amorphous Co77Ba12P11 was studied in ML-r²SCAN (remark: a learned potential made the glass; the modulus is about 15% above a fully relaxed glass's), where its Young's modulus equals 80 GPa.
amorphous Ta66Si25Hf9 oxide was studied in ML-r²SCAN+rVV10 (remark: a learned potential made the glass), where its Young's modulus equals 84 GPa.
Within ML-r²SCAN+rVV10, amorphous Si94Nb6 oxide (remark: a learned potential made the glass) is found to have a Young's modulus of 65 GPa.
a-Ag37Ge7Te41Se15 was studied in ML-r²SCAN+rVV10 (remark: a learned potential made the glass), where its Young's modulus equals 32.8 GPa.